Estimates for ideal, clean interfaces

CaAg(001)/TiW(110) [bcc (110)] stack
functional: surrogate r2SCAN+rVV10
ideal work of separation (W_sep): 2.22 J/m2

HfMo₂(100)/ZnIn₂Se₄(001) stack
functional: surrogate r2SCAN+rVV10
remark: this method failed a lab check: work of separation
ideal work of separation (W_sep): 3.1 J/m2

cubic CuI(110)/PbTe(100) stack
functional: surrogate r2SCAN+rVV10
ideal work of separation (W_sep): 0.23 J/m2

Im-3m Na(110) on Pnma Ru2Si(010)
functional: surrogate r2SCAN+rVV10
ideal work of separation (W_sep): 1.47 J/m2

Ir(110)/CaHI(001) stack
functional: surrogate r2SCAN+rVV10
remark: this method failed a lab check: work of separation
ideal work of separation (W_sep): 0.74 J/m2

TaSi₂(0001)/Co₂Si(101) stack
functional: surrogate r2SCAN+rVV10
ideal work of separation (W_sep): 4.82 J/m2

Ti(0001)/rock salt-structured ZrN(110) stack
functional: surrogate r2SCAN+rVV10
remark: this method has passed no lab check, and failed one on pairs that react
separation work: 4.24 J/m2

P-421c Pd4S(001) on P4/nmm SnO(001)
functional: surrogate r2SCAN+rVV10
remark: this method failed a lab check: work of separation
ideal work of separation (W_sep): 2.14 J/m2

Bi(0001)/anti-CdI2-structured Nb₂C(011̄1) stack
functional: surrogate r2SCAN+rVV10
remark: this method has passed no lab check, and failed one on pairs that react
separation work: 1.51 J/m2

ZrMo₂O₈(201̄)/AlP(111)A stack
functional: surrogate r2SCAN+rVV10
ideal work of separation (W_sep): 1.98 J/m2

ScAs(100)/ZnSiAs₂(100) stack
functional: surrogate r2SCAN+rVV10
remark: this method failed a lab check: work of separation
ideal work of separation (W_sep): 0.56 J/m2

Ru(0001)/lithiophosphate-structured Li₃PO₄(110) stack
functional: surrogate r2SCAN+rVV10
remark: this method failed a lab check: a work of adhesion's change between two substrates
separation work: 0.8 J/m2

YGe(001)/AuSn(101̄1) stack
functional: surrogate r2SCAN+rVV10
ideal work of separation (W_sep): 1.91 J/m2

Pbcn Rh2S3(100) on Pm-3m BaZrO3(110)
functional: surrogate r2SCAN+rVV10
ideal work of separation (W_sep): 1.12 J/m2

CeO₂(111)/SrAgP(0001) stack
functional: surrogate r2SCAN+rVV10
ideal work of separation (W_sep): 0.98 J/m2

Ti₂AlN(101̄0)/LaBr₃(112̄0) stack
functional: surrogate r2SCAN+rVV10
remark: this method failed a lab check: work of separation
ideal work of separation (W_sep): 0.52 J/m2